MgNbB₄ (P6/mmm, no. 191)
functional: ML-r2SCAN
ΔHf: -0.50 eV per atom

Cu₂CdGeSe₂O₂(100) surface (C2, no. 5), from the bulk band edges
functional: ML-HSE06
ionisation energy: 5.31 eV

interface of β-(In₀.₁₂₅Ga₀.₈₇₅)₂O₃ with β-(Al₀.₆₂₅Ga₀.₃₇₅)₂O₃, pseudomorphic on β-Al₁.₅In₀.₂₅Ga₀.₂₅O₃(010)
functional: an ML model of a dielectric-dependent hybrid + SOC
remark: this method failed a lab check
conduction band offset Ec(β-Al₁.₂₅Ga₀.₇₅O₃) − Ec(β-In₀.₂₅Ga₁.₇₅O₃): 1.64 eV

NbSe₂/single-layer SnS contact
functional: ML-r2SCAN+rVV10
work of separation without relaxation: 0.40 J m-2